Estimated by a model fitted to DFT

| crystal | theory | remark | W$_{sep}$ [J m-2] |
|---|---|---|---|
| WC-type MoP(0001) on perovskite CaSnO$_{3}$(100) | ML-predicted r²SCAN+rVV10 | this method failed a lab check: work of separation | 3.1 |
| orthorhombic Hf3AlN(001)/hexagonal BaNiO3(10-10) interface | ML-predicted r²SCAN+rVV10 | this method failed a lab check: work of separation | 3.79 |